# Output of a DFT surrogate for known or invented materials (not calculations)

Compound & Symmetry & Method & Remark & Result \\
\hline
monolayer GaTe on Pd(100) & - & ML-r2SCAN+rVV10 with HSE06 band edges & this method failed a lab check & n-type barrier height 0.98 eV \\
C$_{16}$H$_{24}$O$_6$ & P-1, triclinic & ML-r2SCAN+rVV10 & - & m$_e$* 6.3 m_0 \\